Rough figures, taken from calculations and perturbed at random

approximate HSE06 gives the Ga–C complex (Ga(Si)–C(i)) in 4H-carborundum (remark: at or just beyond a band edge in HSE06) a (3+/1+) charge transition level above the VBM of -0.45 eV. approximate HSE06 predicts that the C–Sn complex (C(As)–Sn(In)) in CuAu-I ordered GaInAs2 (P-4m2) (an ordered alloy) has a binding energy Eb (C(As) (q = -1) + Sn(In) (q = +1) → (C(As)-Sn(In)) (q = 0), isolated defects minus complex) of 0.47 eV. approximate HSE06 predicts that the Bi–Bi complex (Bi(Si)–Bi(Si)) in Si (elemental silicon) has a binding energy Eb (Bi(Si) (q = +1) + Bi(Si) (q = +1) → (Bi(Si)-Bi(Si)) (q = +2), isolated defects minus complex) of -0.44 eV. approximate HSE06 gives Be on Al's site next to Hf on Al's site in wurtzite AlN (P63mc) a binding energy Eb (EF = Ev + Eg/2, isolated defects minus complex) of 0.69 eV. approximate HSE06 predicts that the Mg–Cu complex (Mg(Hf)–Cu(i)) in baddeleyite-type hafnium dioxide has a (2+/1+) charge transition level above the VBM of 0.35 eV. approximate HSE06 predicts that the C–vacancy complex (C(O)–V(O)) in α-aluminium oxide (R-3c) (remark: the host may rearrange around C_O–v_O(+8); C_O–v_O(+8) may not be converged; C_O(+6) may not be converged) has a binding energy Eb (C(O) (q = +6) + V(O) (q = +2) → (C(O)-V(O)) (q = +8), isolated defects minus complex) of -3.34 eV. approximate HSE06 predicts that the In–Mg complex (In(Ga)–Mg(Ga)) in GaN (gallium mononitride) (remark: a level of In_Ga–Mg_Ga(0) may be missing) has a (0/1−) charge transition level below the CBM of 2.74 eV. approximate HSE06 gives the Ge–Si complex (Ge(Si)–Si(N)) in beta-trisilicon tetranitride (P6_3/m) (remark: Ge_Si–Si_N(+1) can rearrange into a lower defect; the host may rearrange around Ge_Si–Si_N(+1); Ge_Si–Si_N can rearrange into a lower defect) a (1+/1−) charge transition level above the VBM of 2.35 eV. approximate HSE06 predicts that the C–vacancy complex (C(B)–V(N)) in hexagonal boron nitride (remark: C_B–v_N can rearrange into a lower defect) has a (1+/0) charge transition level above the VBM of 2.23 eV. approximate HSE06 gives the C–Ca complex (C(O)–Ca(Zr)) in m-zirconium oxide (remark: C_O(+6) may not be converged) a binding energy Eb (C(O) (q = +6) + Ca(Zr) (q = -2) → (C(O)-Ca(Zr)) (q = +4), isolated defects minus complex) of 2.52 eV. approximate HSE06 gives the Zr–O complex (Zr(Ga)–O(i)) in beta-gallia a binding energy Eb (Zr(Ga) (q = +1) + O(i) (q = 0) → (Zr(Ga)-O(i)) (q = +1), isolated defects minus complex) of 1.07 eV. approximate HSE06 predicts that the As–Si complex (As(Ge)–Si(Ge)) in rutile germanium oxide (P4_2/mnm) has a binding energy Eb (As(Ge) (q = +1) + Si(Ge) (q = 0) → (As(Ge)-Si(Ge)) (q = +1), isolated defects minus complex) of 0.23 eV.